Estimated by a model fitted to DFT

PdCoO2(01−12)/Ba(110) interface | ML-r2SCAN+rVV10 (remark: this method has passed no lab check, and failed one on pairs that react) | work of separation 2.21 J/m²
CuZn(110) on Ti-ended Ti2SnC(0001) (211 MAX structure) | ML-r2SCAN+rVV10 (remark: this method has passed no lab check, and failed one on pairs that react) | work of separation 3.8 J/m²
film of Fm-3m Co2FeAl(111) on Fm-3m CaO(100) | ML-r2SCAN+rVV10 (remark: this method failed a lab check: work of separation) | work of separation 1.45 J/m²
P42/mnm MnF2(100) on Immm RbO(011) | ML-r2SCAN+rVV10 | work of separation 0.38 J/m²
film of Pm-3m FeCo(110) on Fd-3m MgCu2(110) | ML-r2SCAN+rVV10 | work of separation 3.3 J/m²
film of Pnma IrGe(011) on Pm-3m SmRh(100) | ML-r2SCAN+rVV10 | work of separation 3.54 J/m²
Fd-3m YNi2(111) on Ccce AuSn4(001) | ML-r2SCAN+rVV10 | work of separation 2.93 J/m²
film of Im-3m Ta(110) on I-42d CuGaSe2(110) | ML-r2SCAN+rVV10 (remark: this method failed a lab check: work of separation) | work of separation 2.53 J/m²
Fm-3m Ac(111) on P63/mmc Mg(0001) | ML-r2SCAN+rVV10 | work of separation 1.43 J/m²
film of P6/mmm ThNi2(0001) on Fm-3m Fe3Al(111) | ML-r2SCAN+rVV10 | work of separation 5.01 J/m²
Cmcm ScGe(010) on P-1 CaGe2O5(100) | ML-r2SCAN+rVV10 (remark: this method failed a lab check: work of separation) | work of separation 2.11 J/m²
film of I4/mcm Nb5Ge3(101) on Cmcm Hf3AlN(001) | ML-r2SCAN+rVV10 | work of separation 3.9 J/m²
Pm-3m RuAl(110) on Fm-3m CdF2(110) | ML-r2SCAN+rVV10 (remark: this method failed a lab check: work of separation) | work of separation 1.47 J/m²
LaScO3(100)/Ir(111) interface | ML-r2SCAN+rVV10 (remark: this method failed a lab check: a work of adhesion's change between two substrates) | work of separation 1.62 J/m²
film of P42/mnm CoF2(100) on P-3m1 Tm2O2S(0001) | ML-r2SCAN+rVV10 | work of separation 1.01 J/m²
Li2SiO3(100)/RuAl(110) interface | ML-r2SCAN+rVV10 (remark: this method failed a lab check: a work of adhesion's change between two substrates) | work of separation 0.67 J/m²